Estimates for ideal, clean interfaces

[surrogate r2SCAN+rVV10] P42/mnm CrO2(100) on P-6m2 WN(0001): work of interfacial separation = 3.27 J m-2
[surrogate r2SCAN+rVV10] film of Ni3N(0001) (P6_322) on Au(111) (Fm-3m): work of interfacial separation = 3.28 J m-2
[surrogate r2SCAN+rVV10] P-4m2 AlGaAs2(100) [zincblende (110)] on Fd-3m MgAl2O4(110): work of interfacial separation = 1.59 J m-2
[surrogate r2SCAN+rVV10] film of MgRh2O4(110) (Fd-3m) on Ca2Ga2O5(010) (Ima2): work of interfacial separation = 1.73 J m-2
[surrogate r2SCAN+rVV10] film of Rh2P(110) (Fm-3m) on Zr3Te(110) (I-4): work of interfacial separation = 4.89 J m-2
[surrogate r2SCAN+rVV10] film of LaPb3(100) (Pm-3m) on Ni2B(101) (I4/mcm): work of interfacial separation = 2.64 J m-2
[surrogate r2SCAN+rVV10] film of TmMg(100) (Pm-3m) on Al2O3(11-23) (R-3c) (remark: this method failed a lab check: work of separation): work of interfacial separation = 2.47 J m-2
[surrogate r2SCAN+rVV10] film of V(110) (Im-3m) on TiSi2(001) (Cmcm): work of interfacial separation = 4.22 J m-2
[surrogate r2SCAN+rVV10] film of Ta2C(0001) (P-3m1) on ScNi2(110) (Fd-3m): work of interfacial separation = 4.74 J m-2
[surrogate r2SCAN+rVV10] film of Pd3Sn(111) (Pm-3m) on ZnSnF6(01-12) (R-3) (remark: this method failed a lab check: work of separation): work of interfacial separation = 0.39 J m-2
[surrogate r2SCAN+rVV10] film of TaAs2(20-1) (C2/m) on PdHg(110) (P4/mmm): work of interfacial separation = 1.77 J m-2
[surrogate r2SCAN+rVV10] Au(111) on NiSi2(111) (remark: this method has passed no lab check, and failed one on pairs that react): work of separation (WoS) = 2.3 J m-2
[surrogate r2SCAN+rVV10] film of ZnO(10-10) (P6_3mc) on CaSnO3(01-12) (R-3): work of interfacial separation = 1.31 J m-2
[surrogate r2SCAN+rVV10] film of Hf5Si3(10-10) (P6_3/mcm) on HfGeTe4(010) (Cmc2_1) (remark: this method failed a lab check: work of separation): work of interfacial separation = 1.71 J m-2
[surrogate r2SCAN+rVV10] film of Co(111) (Fm-3m) on ZrO2(110) (P2_1/c) (remark: this method failed a lab check: work of separation): work of interfacial separation = 1.26 J m-2
[surrogate r2SCAN+rVV10] film of Mg(10-11) (P6_3/mmc) on NiB(010) (Cmcm): work of interfacial separation = 2.7 J m-2
[surrogate r2SCAN+rVV10] film of Ta2B(101) (I4/mcm) on CuInSe2(101) (I-42d) (remark: this method failed a lab check: work of separation): work of interfacial separation = 2.67 J m-2
[surrogate r2SCAN+rVV10] film of HoAs(100) (Fm-3m) on IrSi(011) (Pnma): work of interfacial separation = 1.81 J m-2
[surrogate r2SCAN+rVV10] Pm-3m NbRh3(100) on I4/mmm Ba2SnO4(001) (remark: this method failed a lab check: work of separation): work of interfacial separation = 1.26 J m-2
[surrogate r2SCAN+rVV10] P63/mcm Ti5Si3(0001) on P63/mmc Li3As(0001) (remark: this method failed a lab check: work of separation): work of interfacial separation = 1.86 J m-2
[surrogate r2SCAN+rVV10] film of RuAl(100) (Pm-3m) on LiO(10-12) (P6_3/mmc) (remark: this method failed a lab check: work of separation): work of interfacial separation = 6.34 J m-2
[surrogate r2SCAN+rVV10] film of Ni2In3(0001) (P-3m1) on Nb(110) (Im-3m): work of interfacial separation = 2.91 J m-2
[surrogate r2SCAN+rVV10] film of CoPt(100) (P4/mmm) on BaSnO3(100) (Pm-3m) (remark: this method failed a lab check: work of separation): work of interfacial separation = 2.22 J m-2
[surrogate r2SCAN+rVV10] I4/mcm Ta2Ni(101) on P21/c Ba2TiO4(001) (remark: this method failed a lab check: work of separation): work of interfacial separation = 1.78 J m-2
[surrogate r2SCAN+rVV10] Nb(110) on BaWO4(001) (remark: this method failed a lab check: a work of adhesion's change between two substrates): work of separation (WoS) = 1.47 J m-2
[surrogate r2SCAN+rVV10] film of BN(111)A (F-43m) on Cr2O3(0001) (R-3c): work of interfacial separation = 3.96 J m-2
[surrogate r2SCAN+rVV10] film of CdSe(110) (F-43m) on Sr2GeSe4(100) (Ama2): work of interfacial separation = 0.55 J m-2
[surrogate r2SCAN+rVV10] film of BaCO3(101) (Pnma) on La2Sn2O7(100) (Fd-3m): work of interfacial separation = 1.16 J m-2
[surrogate r2SCAN+rVV10] film of Cu3Al(100) (Pmmn) on MgSiN2(100) (Pna2_1) (remark: this method failed a lab check: work of separation): work of interfacial separation = 1.94 J m-2
[surrogate r2SCAN+rVV10] film of Ti5Si3(10-10) (P6_3/mcm) on RbHoSe2(10-14) (R-3m) (remark: this method failed a lab check: work of separation): work of interfacial separation = 1.47 J m-2
[surrogate r2SCAN+rVV10] film of TiN(100) (Fm-3m) on MgSc2S4(100) (Fd-3m) (remark: this method failed a lab check: work of separation): work of interfacial separation = 0.81 J m-2
[surrogate r2SCAN+rVV10] Fm-3m Ba2MgWO6(100) on F-43m SiGe(110): work of interfacial separation = 1.14 J m-2